Neither calculated nor measured, every value below is a machine-learned model's estimate of what the named method would find. Some random noise has been added.

For Nb on Hf's site next to S on O's site in monoclinic HfO2 (P21/c), we find the estimated HSE06 binding energy (positive = bound) for neutral pair from neutral constituents to be -0.02 eV.
The interface segregation energy (referenced to the dopant inside the semiconductor, negative if the best interface site attracts it) that estimated r2SCAN assigns to the Se_Si substitutional defect at the amorphous Sc0.6La0.4O1.5/Si (001) interface (remark: an idealized interface; a learned potential made the glass) is -1.3 eV.
Result for the Ag_i-V_Ga associate in wurtzite GaN (P63mc), estimated HSE06 level, binding energy (neutral pair from neutral constituents, positive if bound): about 7.37 eV.
Estimated binding energy for neutral pair from neutral constituents (positive means attraction) for the (Cr(i)–Te(O)) defect complex in monoclinic gallium oxide (estimated HSE06): -0.75 eV.
The estimated HSE06 data give the interstitial trapping energy for O at an interstitial site attached to a vacant site bordered by three Bi in substitutional positions in diamond cubic Si (Fd-3m) (remark: all defects neutral) as about 1.33 eV.
The short answer is that the estimated HSE06 binding energy (positive if they attract) (between neutral defects) for interstitial Nb next to interstitial O in diamond-cubic Ge (Fd-3m) is about 1.0 eV.
We report the estimated r2SCAN interface segregation energy (lowest-energy interface site minus semiconductor bulk site) for In on a host lattice site at an interface site in the Ni3Ge/Si (111) stack (remark: an idealized interface) as -0.8 eV.
